Machine-learned estimates follow: all values approximate what the named method would give, and none is a calculation or measurement. Some random noise has been added.

Turning to substitutional Au with one Ga atom in place of a host Si atom as its nearest neighbour in silicon, the ML-predicted HSE06 pair binding energy (energy of the isolated neutral defects minus that of the neutral pair) amounts to 0.8 eV.
In this work, the total complex binding energy (summed formation energies of the neutral constituents minus that of the neutral cluster) for the As2BeV complex in germanium at the ML-predicted HSE06 level is 3.86 eV.
For the neutral-state binding energy of a defect pair in SiGe, ordered as zinc blende (the real alloy is random) with a single W interstitial next to interstitial S, ML-predicted HSE06 yields 0.8 eV.
This section concerns interstitial Mo trapped by a vacant site bordered by two Si in substitutional positions in germanium, whose attachment energy (one extra neutral interstitial joining a neutral cluster, positive if bound) in ML-predicted HSE06 is 3.56 eV.
Next is a pair of adjacent defects in Ge comprising substitutional As and As on a host lattice site (remark: all defects neutral), where ML-predicted HSE06 puts the pair binding energy at 0.1 eV.
ML-predicted HSE06 neutral-pair binding energy (positive when the pair is more stable than its separate neutral parts) for a complex of the Au_i defect and the Sb_Si substitutional defect at nearest-neighbour separation in Si: about 0.6 eV.
Within the ML-predicted HSE06 approximation, the interstitial-to-cluster binding energy for the Zr_i defect held at a vacancy decorated with three Ga on adjacent substitutional sites in silicon (remark: all defects neutral) takes the value 2.12 eV.
For reference, the ML-predicted HSE06 pair binding energy (neutral charge states, negative if unbound) for one La atom in place of a host Ge atom with the Ag interstitial as its nearest neighbour in SiGe is about 2.89 eV.
The ML-predicted HSE06 prediction for the neutral-pair binding energy of Mg occupying one Ge site immediately neighbouring the F interstitial in SiGe, ordered as zinc blende (the real alloy is random) is about 1.86 eV.
In ML-predicted HSE06, the binding energy (drop in energy from two distant neutral defects to one neutral pair) associated with a complex of a substitutional Mg atom and Zr at a site normally held by Si at nearest-neighbour separation in silicon is about 2.1 eV.
Modelling germanium containing an extra Cu atom between lattice sites and a substitutional Sr atom as nearest neighbours (remark: all defects neutral) with ML-predicted HSE06, one finds that the pair binding energy is 1.82 eV.
Note that the ML-predicted HSE06 binding energy (neutral pair relative to its separate neutral parts, positive if bound) for the nearest-neighbour configuration of Te at a site normally held by Ge and substitutional Br on the Ge site in germanium is about 1.9 eV.
Result for the O_i defect and Mn at an interstitial site in adjacent positions in the silicon lattice, ML-predicted HSE06 level, pair dissociation energy (energy needed to split the neutral pair into isolated neutral defects): 0.5 eV.
